Estimates, from a fitted model

Columns: ML-estimated bulk modulus [GPa]; ML-estimated volume per atom V₀ [Å³]; ML-estimated enthalpy of formation [eV/atom]
CoGe3: 118 15.67 -0.11
Cmce Fe3V2O8: 137 11.15 -2.03
Cs6S11O36: 13.9 17.67 -1.70
Fe0.66Mn0.34: 134 12.12 -0.02
Gd2Hf2S7: 83 21.5 -2.05
SrCo2Sn2: 59 21.0 -0.28
CsCSO: 14.7 24.9 -1.16
LaPt2.67Ge1.33: 146 18.95 -0.97
Gd4TeO8: 121 14.64 -3.22
Sn2SeS: 36.6 25.4 -0.49
Lu1.9Bi0.1Zr2O7: 174 12.82 -3.75
Cs5Mo4BrO17: 25.8 19.65 -2.00
Te3PtI4: 22.9 34.3 -0.23
cubic TiC0.637Rh0.273 (No. 225): 208 11.96 -0.91
potassium triiodide (KI3): 7.3 44.0 -0.84
ZnFeGe2O6: 127 11.36 -1.85